Machine-learning estimates, not calculations

The nearest-neighbour pair of Ge substituting for Al and S substituting for O in corundum (Al2O3) was studied in estimated HSE06, where its binding energy (positive if they attract) (between neutral defects) equals 0.73 eV.

A single Cl atom replacing N adjacent to In at a site normally held by Ga in wurtzite GaN (P63mc) was studied in estimated HSE06, where its pair binding energy at total charge 0 equals 0.25 eV.

Within surrogate HSE06, Nb on Hf's site next to interstitial Mn in monoclinic HfO2 is found to have a binding energy (positive if they attract) (Nb_Hf(+1) + Mn_i(+4) → Nb_Hf–Mn_i(+5)) of -0.66 eV.

Within surrogate HSE06, P on C's site next to interstitial Li in diamond is found to have a binding energy associated with P_C(+1) + Li_i(+1) → P_C–Li_i(+2) of -1.1 eV.

Within ML-HSE06, Na at a site normally held by Al and a single Fe atom replacing Al side by side in w-AlN is found to have a binding energy (positive if they attract) (Fe_Al(0) + Na_Al(0) → Fe_Al–Na_Al(0)) of 0.5 eV.

One O atom in place of a host Si atom with the Li_Si substitutional defect as its nearest neighbour in silicon was studied in ML-predicted HSE06, where its association energy for Li_Si(0) + O_Si(+1) → Li_Si–O_Si(+1) equals 2.86 eV.

Within estimated DFT-HSE06, P on C's site next to vanadium (V, which isn't a vacancy) on Si's site in 3C-SiC (F-43m) is found to have an E_bind (isolated defects minus complex) for Fermi energy at mid-gap of 0.65 eV.

Within ML-estimated HSE06, a nearest-neighbor pair of an As_i interstitial and chlorine at an arsenic site in zinc-blende GaAs is found to have a neutral-state association energy of 1.69 eV.

Substitutional P on the O site immediately neighbouring a single Cl interstitial in Cu2O (Pn-3m) was studied in estimated HSE06, where its E_B (neutral) equals 1.52 eV.

An interstitial vanadium atom complexed with a vacancy on the nitrogen sublattice in boron nitride (BN) (F-43m, cubic) was studied in ML-estimated HSE06 hybrid DFT, where its binding energy of the complex for V_N (q = -1) + vanadium_i (q = -1) ⇌ (V_N–vanadium_i) (q = -2) (positive if bound) equals 4.59 eV.

Within surrogate HSE06, Cu on the Al sublattice and one P atom in place of a host La atom side by side in rhombohedral LaAlO3 is found to have a binding energy (positive if they attract) (between neutral defects) of 3.63 eV.

The nearest-neighbour configuration of Mg at a site normally held by Zr and a single Be atom replacing Zr in monoclinic ZrO2 (P21/c) was studied in estimated HSE06, where its binding energy at E_F = mid-gap equals -0.42 eV.

A pair made of iron at the gallium position and a vanadium interstitial in monoclinic Ga2O3 was studied in estimated HSE, where its pair binding energy (> 0 is attractive) for Fe_Ga′ + vanadium_i• → (Fe_Ga–vanadium_i)× equals 0.91 eV.

Within ML-predicted HSE06, the C-on-F substitution directly beside Ba occupying one Ca site in CaF2 (Fm-3m) is found to have a complex binding energy, Ba_Ca(0) + C_F(+3) → Ba_Ca–C_F(+3) of 0.73 eV.